Q: What does ML-r²SCAN with HSE06 band edges give for Cr3Si on a Ga2AsP(110) substrate (remark: this method failed a lab check)?
A: The Schottky barrier to the valence band is 0.88 eV.

Task: estimate the ML-r2SCAN result for ZrIrCu4 in F-43m, No. 216.
Answer: interband contribution to ε2 at 3 eV 17.7

Task: estimate the ML-r²SCAN+rVV10 and r²SCAN result for KRbNaInN2 in P-1.
Answer: stabilisation energy of the hole polaron 150 meV

Task: estimate the ML-r2SCAN result for MnNbTaSe4 in Cm, No. 8.
Answer: elastic tensor component C13 40 GPa

Task: estimate the ML-r2SCAN result for Ca2Ge5N8 in Pmn2_1, No. 31.
Answer: m*h,∥c 2.66 m_e

Q: What does ML-r²SCAN+rVV10 give for BaGeTe3 in P2_1/c, No. 14?
A: The ΔE(VB1–VB2) is 0.012 eV.

Q: What does ML-r²SCAN+U give for ZnVF6 in P-1 (at 300 K)?
A: The median mean free path of heat carriers is 9.9 nm.

Q: What does ML-r²SCAN+rVV10 give for GaCo3 in P2_1/m, No. 11?
A: The phonon free energy Fph(1000 K) is -346 meV/atom.

Task: estimate the ML-r²SCAN+rVV10 shifted to the HSE06 gap result for As2H7O7 in Pnma, No. 62.
Answer: direct absorption onset at α = 10 μm⁻¹ 6.51 eV

Q: What does ML-r2SCAN give for Si3O3N2 in Cmc2_1, No. 36?
A: The volume per atom is 12.1 Å³ per atom.

Task: estimate the ML-r2SCAN result for EuAl2Se4 in Cccm, No. 66.
Answer: phonon free energy Fph(600 K) -164 meV/atom

Task: estimate the ML-optB86b-vdW result for Ba2SiBi3Te9 in C2.
Answer: crystallographic density Dx 6.28 g/cm³

Task: estimate the ML-r²SCAN + spin-orbit coupling result for Na2NiH4 in Pnma, No. 62.
Answer: CB spin splitting 0.0 meV

Q: What does ML-r²SCAN with HSE06 band edges give for Al on Mg's site in Mg3ZnO4 in Cm (in the growth that favours it most) (remark: further charges may be stable)?
A: The formation energy in the +1 charge state with the Fermi level at the valence band maximum is -3.14 eV.

Q: What does ML-HSE06 + spin-orbit coupling give for the junction between In0.75Ga0.25As and InP (substrate: InAs(001))?
A: The estimated energy gap of In0.75Ga0.25As is 0.274 eV.

Q: What does ML-r²SCAN+rVV10 give for the Hf3AlN(021)/TeO2(101) interface?
A: The minimum distance across the interface d_min is 1.87 Å.